InGaAs (81.25% In)–MgSTe (50% Te) heterointerface on a (001) InAs substrate; ML-HSE06+SOC (remark: this method failed a lab check); conduction band discontinuity ΔEc (positive if higher in MgS0.5Te0.5) 1.61 eV
InAlSb (68.75% In)–Al0.5Ga0.5As0.125Sb0.875 heterointerface on a (001) GaSb substrate; ML-HSE06+SOC (remark: this method failed a lab check); conduction band discontinuity ΔEc (positive if higher in Al0.5Ga0.5As0.125Sb0.875) 0.14 eV